crystal & space group & system & functional & remark & result \\
\hline
film of AgMg (110) on yttrium fluoride (001) (β-YF3 type) & - & - & ML-r2SCAN+rVV10 & this method failed a lab check & work of separation (WoS) 0.86 J/m^2 \\
interface of zinc selenide with In0.625Al0.125Ga0.25As0.25P0.75 grown on GaAs(001) & - & - & ML-HSE06 with spin–orbit coupling & this method failed a lab check & hole barrier from the first layer into the second layer -0.58 eV \\
CsK2Pa3N6 & #6 & - & ML-r2SCAN & - & optical dielectric constant 6.08 \\
BeCu/boron arsenide (110) Schottky contact & - & - & ML-r2SCAN & - & energy per unit interface area 1.57 J/m^2 \\
ordered Rb1.5K1.5P & #156 & - & ML-r2SCAN & - & CBM effective mass 0.206 m_0 \\
LiBiSiS4 & P4/nnc & - & ML-r2SCAN & - & estimated band gap 1.78 eV \\
amorphous TiO2-ZrO2-HfO2 (molar ratio 43:38:19) & - & - & ML-r2SCAN+rVV10 & a learned potential made the glass & density ρ 5.68 g/cm3 \\
CuIn3Se5 & Pm & - & ML-HSE06 & - & estimated band gap 0.75 eV \\
Ir2Bi5 & #15 & (11-1) slab & ML-r2SCAN & - & workfunction 4.11 eV \\
amorphous Mo44B36Cr20 & - & - & ML-r2SCAN & a learned potential made the glass & density ρ 8.10 g/cm3 \\
amorphous La2O3–Al2O3–ZrO2 (45.3 mol% La2O3, 43.4 mol% Al2O3, 11.3 mol% ZrO2) & - & - & ML-r2SCAN & a learned potential made the glass & total dielectric constant (electronic + ionic) 17.7 \\
K2LiBe2F7 & P-421m & - & ML-r2SCAN & - & K0 36.7 GPa \\
Ca4Sb3P3O19 & #49 & - & ML-r2SCAN & without LO-TO splitting & highest Γ-point phonon frequency 1128 cm⁻¹ \\
interface of β-(AlxGa1−x)2O3 (x = 0.625) with β-Al0.25In0.25Ga1.5O3 grown on β-Ga2O3(001) & - & - & an ML model of a dielectric-dependent hybrid with spin–orbit coupling & this method failed a lab check & hole barrier from the first layer into the second layer -0.20 eV \\
crystalline TaWN2 gate on amorphous alumina & - & - & ML-r2SCAN & a learned potential made the glass & rigid work of separation 1.18 J/m^2 \\
P6/mmm titanium diboride (10-12)/Pm-3m barium stannate (100) junction & - & - & ML-r2SCAN+rVV10 & this method failed a lab check & work of interfacial separation 3.47 J/m^2 \\
Na2Ca3ThIn6MoO18 & #36 & - & ML-HSE06 & - & optical dielectric constant 3.85 \\
CsFeO2 & #198 & - & ML-r2SCAN & - & static dielectric constant κ 10.4 \\
Rb2Pt3CeSe6 & #217 & (211) slab, from the bulk band edges & ML-r2SCAN & - & ionization energy 4.76 eV \\
R-3m copper aluminum oxide (11-20)/R-3m yttrium oxyfluoride (0001) & - & - & ML-r2SCAN+rVV10 with HSE06 band edges & - & hole barrier from the film into the substrate 2.71 eV \\
Mg4Pt5Sn4 & P-43m & - & ML-PBEsol & - & K0 112 GPa \\
interface of AlxGa1−xAs (x = 0.0625) with AlxGa1−xAs (x = 0.8125) grown on GaAs(110) & - & - & ML-HSE06 with spin–orbit coupling & this method failed a lab check & hole barrier from the first layer into the second layer 0.44 eV \\
amorphous B2O3–Na2O–La2O3–GeO2 (31.2 mol% B2O3, 30.3 mol% Na2O, 22 mol% La2O3, 16.5 mol% GeO2) & - & - & ML-r2SCAN+rVV10 & a learned potential made the glass & formation energy E_f -2.74 eV atom⁻¹ \\
interface of BaxCa1−xHfO3 (x = 0.5) with KxAg1−xNbO3 (x = 0.5) grown on KTaO3(001) & - & - & an ML model of a dielectric-dependent hybrid with spin–orbit coupling & this method failed a lab check & electron barrier from the first layer into the second layer -2.59 eV \\